Cu(110)/1L-ZrSe2 junction / ML-r2SCAN+rVV10 with HSE06 band edges (remark: this method failed a lab check) / n-type Schottky barrier height 0.2 eV
Bi(01-12)/1L-HfSe2 junction / ML-r2SCAN+rVV10 with HSE06 band edges (remark: this method failed a lab check) / n-type Schottky barrier height 0.2 eV
monolayer BiOBr on Pd(100) / ML-r2SCAN+rVV10 with HSE06 band edges (remark: this method failed a lab check) / n-type Schottky barrier height -0.2 eV
Ca2N/1L-BiOCl junction / ML-r2SCAN+rVV10 with HSE06 band edges (remark: this method failed a lab check) / n-type Schottky barrier height -0.4 eV
monolayer ZrSe2 on PdBi2 / ML-r2SCAN+rVV10 with HSE06 band edges (remark: this method failed a lab check) / n-type Schottky barrier height 0.2 eV
Cd(10-10)/1L-ZrS2 junction / ML-r2SCAN+rVV10 with HSE06 band edges (remark: this method failed a lab check) / n-type Schottky barrier height 0.3 eV
AuIn2(111)/1L-SnS2 junction / ML-r2SCAN+rVV10 with HSE06 band edges (remark: this method failed a lab check) / n-type Schottky barrier height 0.2 eV
Rh(100)/1L-MoS2 junction / ML-r2SCAN+rVV10 with HSE06 band edges (remark: this method failed a lab check) / n-type Schottky barrier height 0.9 eV
Ni(100)/1L-h-BN junction / ML-r2SCAN+rVV10 with HSE06 band edges (remark: this method failed a lab check) / n-type Schottky barrier height 2.2 eV
Zr(0001)/1L-GaSe junction / ML-r2SCAN+rVV10 with HSE06 band edges (remark: this method failed a lab check) / n-type Schottky barrier height 1.6 eV
NiSi2(110)/1L-α-In2Se3 (octahedral In down) junction / ML-r2SCAN+rVV10 with HSE06 band edges (remark: this method failed a lab check) / n-type Schottky barrier height -0.4 eV
Mo(110)/1L-ZrS2 junction / ML-r2SCAN+rVV10 with HSE06 band edges (remark: this method failed a lab check) / n-type Schottky barrier height 0.6 eV
VTe2/1L-antimonene junction / ML-r2SCAN+rVV10 with HSE06 band edges (remark: this method failed a lab check) / n-type Schottky barrier height 1.2 eV
monolayer phosphorene on Nb(100) / ML-r2SCAN+rVV10 with HSE06 band edges (remark: this method failed a lab check) / n-type Schottky barrier height 0.9 eV
Pt(100)/1L-arsenene junction / ML-r2SCAN+rVV10 with HSE06 band edges (remark: this method failed a lab check) / n-type Schottky barrier height 0.9 eV
Mg(0001)/1L-BiOI junction / ML-r2SCAN+rVV10 with HSE06 band edges (remark: this method failed a lab check) / n-type Schottky barrier height -0.6 eV